# Approximate values from a learned model for real and hypothetical materials (not calculations)

Calculations on HgGa2I8 (C2/m) with ML-r²SCAN+rVV10 yield a bulk elastic modulus of 10 GPa.
With ML-r²SCAN, we obtain for an isolated Ni impurity in Ti (P63/mmc) a solution enthalpy referenced to the pure solute element of 0.3 eV.
With ML-r²SCAN+D4, we obtain for TaW17TcS35 (Cm) a bulk elastic modulus of 56 GPa.
Calculations on GdYCF2 (P3m1) with ML-r²SCAN (remark: without LO-TO splitting) yield a highest Γ-point phonon frequency of 514 cm-1.
Calculations on a single Ga ↔ Sb site swap in Mn4GaSbC2 (P-6m2) (charge: 0) with ML-r²SCAN yield a formation energy of a close antisite pair of 0.0 eV.
With ML-r²SCAN, we obtain for crystalline MoV on amorphous HfO2 with 2 O/nm² between them (remark: a learned potential made the glass; this method failed a lab check) an EWF of 4.0 eV.
Calculations on a-Ta0.85Zn0.15O2.27 with ML-r²SCAN with HSE06's shift (remark: a learned potential made the glass; this method failed a lab check) yield an estimated Tauc band gap of 4.7 eV.
Calculations on Sb2Te3 monolayer on a ZrSiTe electrode with ML-r²SCAN+rVV10 yield a work of adhesion W_adh for rigid separation of 0.3 J m⁻².